formula & space group & method & remark & result \\
\hline
SrBi2Se4 & Imma & ML-r²SCAN+rVV10 & - & CBM effective mass 0.225 m0 \\
orthorhombic perovskite NdGaO$_3$(001)/cubic LaP(100) junction & - & ML-r²SCAN+rVV10 & this method failed a lab check & work of separation per unit area 1.13 J/m² \\
orthorhombic Pt$_5$GaAl$_2$(201) surface & Pbam & ML-r2SCAN meta-GGA & - & γ$_{surf}$ 1.45 J/m² \\
hexagonal GeNb$_3$S$_6$ & P6$_3$22 & ML-r2SCAN meta-GGA & - & free-carrier plasma frequency 2.27 eV \\